Machine-learning estimates, not calculations

[estimated HSE06 hybrid DFT] beta-carborundum, La–Lu defect pair (La_C–Lu_Si) (remark: shallow levels aren't counted): transition level below conduction band (+2/+1) = 1.27 eV
[ML-r2SCAN meta-GGA] HfO2 in P21/c, C migration by the vacancy mechanism, monoclinic, on Hf's site, paired with a vacancy of Hf, charge -4: migration barrier = 3.71 eV